Surrogate-model predictions

We ran estimated r2SCAN+rVV10 on TiSe2(0001)/Ba2BiSbO6(01-12) (remark: this method failed a lab check: work of separation) and found that its ideal work of separation (W_sep) is 0.38 J/m².
When TlAgTe(001)/TiS3(001) is calculated with estimated r2SCAN+rVV10, the ideal work of separation (W_sep) is 0.28 J/m².
When LaNbO4(22-1)/CaMg2Sb2(0001) is calculated with estimated r2SCAN+rVV10, the ideal work of separation (W_sep) is 1.04 J/m².
We ran estimated r2SCAN+rVV10 on P42/mnm V8N(100) on Cmcm NiB(010) and found that its ideal work of separation (W_sep) is 5.23 J/m².
When CuAu(110)/Cu2CdSnS4(103) is calculated with estimated r2SCAN+rVV10 (remark: this method failed a lab check: work of separation), the ideal work of separation (W_sep) is 1.21 J/m².
When YB12(111)/AgAlSe2(101) is calculated with estimated r2SCAN+rVV10 (remark: this method failed a lab check: work of separation), the ideal work of separation (W_sep) is 1.27 J/m².
We ran estimated r2SCAN+rVV10 on a Pb(001)/BeAl2O4(100) (olivine type) stack (remark: this method failed a lab check: a work of adhesion's change between two substrates) and found that its separation work is 0.92 J/m².
When NbAs(103)/VRh3(110) is calculated with estimated r2SCAN+rVV10, the ideal work of separation (W_sep) is 3.46 J/m².
When Sr2Ru3O10(100)/Cr3C2(101) is calculated with estimated r2SCAN+rVV10, the ideal work of separation (W_sep) is 3.03 J/m².
We ran estimated r2SCAN+rVV10 on fcc Co(111)/BiI3(0001) (remark: this method failed a lab check: work of separation) and found that its ideal work of separation (W_sep) is 0.96 J/m².
When Fd-3m LaNi2(111) on Fm-3m PtIn2(110) is calculated with estimated r2SCAN+rVV10, the ideal work of separation (W_sep) is 2.31 J/m².
We ran estimated r2SCAN+rVV10 on P4/mmm TiAlN2(001) [rock salt (100)] on I-42m Cu2CdSiTe4(001) (remark: this method failed a lab check: work of separation) and found that its ideal work of separation (W_sep) is 1.06 J/m².
We ran estimated r2SCAN+rVV10 on Pm-3m KMgF3(100) on I-42d CaGeN2(001) and found that its ideal work of separation (W_sep) is 1.27 J/m².
We ran estimated r2SCAN+rVV10 on R-3m Ba3P2O8(0001) on P-3m1 Ba5Ta4O15(0001) and found that its ideal work of separation (W_sep) is 1.4 J/m².
We ran estimated r2SCAN+rVV10 on IrGe(011)/VRh3(100) and found that its ideal work of separation (W_sep) is 4.06 J/m².
We ran estimated r2SCAN+rVV10 on Co2MnGe(110)/BiTi8O7(010) and found that its ideal work of separation (W_sep) is 2.55 J/m².